Surrogate-model predictions

ML-estimated HSE06 hybrid DFT run on Ge, B_Ge-N_i complex finished: binding energy for B_Ge⁻ + N_i⁺ → (B_Ge-N_i)⁰ (positive if bound) = 1.07 eV
estimated HSE06 hybrid DFT run on h-BN, Ca_B-Fe_i complex (remark: shallow levels aren't counted) finished: acceptor level (-/0) above E_v = 4.65 eV
surrogate HSE06 hybrid DFT run on CdTe, interstitial Ti diffusion, +2 charge state finished: migration barrier = 1.11 eV
surrogate r2SCAN meta-GGA run on rocksalt ZrN, migration of the Nb_Zr–V_Zr pair finished: migration barrier = 4.38 eV
estimated HSE06 hybrid DFT run on HfZrO4 (space group Pc, monoclinic), P_Zr-V_Hf complex, an ordered alloy (remark: shallow levels aren't counted) finished: transition level (5-/3-) above E_v = 5.04 eV
ML-HSE06 hybrid DFT run on alpha-quartz GeO2 (space group P3121), Na on Ge's site next to Zn on Ge's site finished: binding energy for Na_Ge⁰ + Zn_Ge⁰ → (Na_Ge-Zn_Ge)⁰ (positive if bound) = 2.46 eV
ML-HSE06 hybrid DFT run on sphalerite (ZnS), C_S-La_Zn complex finished: binding energy for neutral pair from neutral constituents (positive if bound) = 3.33 eV
surrogate HSE06 hybrid DFT run on Si2N2O (space group Cmc2_1, orthorhombic), Te_O-Li_i complex finished: binding energy for Fermi energy at the conduction band edge (positive if bound) = 0.1 eV
ML-predicted HSE06 hybrid DFT run on monoclinic Ga2O3, Li_Ga-Ni_i complex finished: binding energy for Li_Ga²⁻ + Ni_i²⁺ → (Li_Ga-Ni_i)⁰ (positive if bound) = 2.9 eV
ML-HSE06 hybrid DFT run on anatase TiO2 (space group I4_1/amd, tetragonal), Cu_Ti-In_Ti complex finished: binding energy for neutral pair from neutral constituents (positive if bound) = 0.61 eV
ML-predicted HSE06 hybrid DFT run on Sc2O3 (space group Ia-3), I migration by the interstitial mechanism, bixbyite, charge -1 finished: migration barrier = 1.63 eV
estimated HSE06 hybrid DFT run on cuprite Cu2O, Na_Cu-Y_Cu complex finished: binding energy for Fermi energy at the conduction band edge (positive if bound) = 0.14 eV